Output of a DFT surrogate for materials that may not exist (not simulated directly):

Crystal	Space group	Theory	Result
Mg2Na2S6U	C2/m	ML-r2SCAN and PBEsol+U	ε∞ 5.8
Li2Ni3O8Te	P1	ML-r2SCAN+U and HSE06	ε∞ 4.9
B2O12W3	P-3	ML-r2SCANh	ε∞ 4.3
BiSc3S6	R3	ML-r2SCAN	high-frequency dielectric constant ε∞ (r2SCAN) 8